Surrogate-model predictions for materials that may not exist:

crystal	space group	case	method	result
Li3As4O12	P-1	-	ML-r2SCAN shifted to the HSE06 gap	refractive index at long wavelengths 1.85
KNpN₂	No. 12	-	ML-DFT (r2SCAN)	distance to the next conduction band of its spin 0.09 eV
CaYNiIn	F-43m	-	ML-DFT (r2SCAN)	reflectance (650 nm) 41.8 %
SrZn₂As₂(0001) grown on Ba₃P₂O₈(0001)	-	-	ML-r2SCAN+rVV10	interface dipole 2.24 eV
BaSr₆Ca₅	No. 187	-	ML-DFT (r2SCAN)	plasmonic quality −ε1/ε2 at 633 nm 1.65
Li₂Th(PO₄)₂	No. 15	-	ML-r2SCAN shifted to the HSE06 gap	refractive index at 589 nm 1.69
(001) K₂Ac₂Ti₃O₁₀ surface	No. 139	-	ML-DFT (r2SCAN)	filled surface states above valence top 0.107 eV
RbBaScSi₂Se₇	No. 11	-	ML-DFT (r2SCAN)	strongest infrared line's intensity 650 km/mol
Al₄In₄BiAs₄Pt	No. 182	-	ML-DFT (r2SCAN)	resistivity times mean free path along worst axis 114 ×10⁻¹⁶ Ω m²
RbNa₃(O₂)₄	No. 139	-	ML-DFT (r2SCAN)	density 2.68 g/cm³
ZrTa₂Ni₂MoO₉	No. 123	temp. 300 K	ML-r2SCAN+U	lattice thermal diffusivity 2.13 mm²/s
EuHfS3	P-1	at 300 K	ML-DFT (r2SCAN)	median speed (heat carriers) 2.02 km/s